Values estimated by a neural network for possibly hypothetical materials.

compound  space group  functional  reflectance dip wavelength [nm]
zinc tantalum oxide ZnTa₄O₆  No. 123  ML-r2SCAN meta-GGA  485
Ir₆MgRu₂Ti₃V₄  No. 59  ML-r2SCAN meta-GGA  547
Ca2CoSn  P21/m  ML-r2SCAN meta-GGA  469
ordered Nb₀.₅Ta₀.₅Ga  No. 123  ML-r2SCAN meta-GGA  440